Values estimated by a neural network for real and hypothetical materials (not simulated directly)

Crystal & Space group & Functional & Highest plasma frequency ωp in any direction [eV] \\
\hline
trigonal SrYPt₂Ga₂ & P3̄m1 & ML-DFT (r2SCAN) & 5.73 \\
monoclinic MnCeP₆ & C2/m & ML-DFT (r2SCAN) & 1.68 \\
hexagonal Ti₉Ir₂Pt₄Au₃ & P6̄m2 & ML-DFT (r2SCAN) & 2.99 \\
tetragonal SrYPd₅Ge₂ & P4/mmm & ML-DFT (r2SCAN) & 4.31 \\